Machine-learning estimates for real and hypothetical materials.

* C$_{11}$H$_{10}$Br$_{2}$N$_{4}$ (P$\bar{1}$): ML-r²SCAN+rVV10 (remark: without LO-TO splitting) highest Γ-point phonon frequency 3206 cm^-1
* BiPd$_{3}$Y$_{2}$ (I4$_{1}$/amd): ML-DFT-r2SCAN predicted electronic band gap 0.0 eV
* Bi$_{2}$In$_{4}$S$_{9}$(001)/indium phosphide (111)A interface, coincidence cell 2: ML-r²SCAN+rVV10 (remark: this method failed a lab check) separation work 1.0 J m⁻²
* BiGa$_{3}$Ba$_{3}$TeO$_{8}$ (P$\bar{4}$3n), nitrogen at the oxygen position (NO): ML-r²SCAN with HSE06 band edges (remark: further charges may be stable) trap level E$_{t}$ − E$_{v}$ (0/-1) 1.1 eV
* Mo$_{2}$Gd$_{5}$O$_{12}$ (P1): ML-r²SCAN+U (remark: without LO-TO splitting) highest Γ-point phonon frequency 758 cm^-1
* TiGaAsO$_{6}$ (Pnc2): ML-DFT-r2SCAN (remark: without LO-TO splitting) highest Γ-point phonon frequency 811 cm^-1
* SnMgCu$_{2}$TeSe$_{3}$ (Cm): ML-HSE06+D3 heat of formation -0.5 eV per atom
* Fm-3m Pd(100) on P42/mnm SnO2(100): ML-r²SCAN+rVV10 with HSE06 band edges (remark: this method failed a lab check) electron barrier height 0.1 eV
* AgCd2AlO4 (I-42m), F on O's site: ML-r²SCAN with HSE06 band edges (remark: further charges may be stable) trap level E$_{t}$ − E$_{v}$ (+1/0) 1.3 eV
* gallium germanium telluride (0001) covered by potassium magnesium hydride (100): ML-r²SCAN+rVV10 with HSE06 band edges valence band step from GaGeTe to KMgH$_{3}$ -0.2 eV
* amorphous Sn$_{23.4}$Ti$_{7.6}$Pb$_{3.4}$O$_{65.5}$: ML-r²SCAN with HSE06's shift (remark: a learned potential made the glass; this method failed a lab check) predicted optical band gap (Tauc) 3.2 eV
* TaIrNi$_{2}$O$_{6}$ (I4/m): ML-r²SCAN+U heat of formation -1.7 eV per atom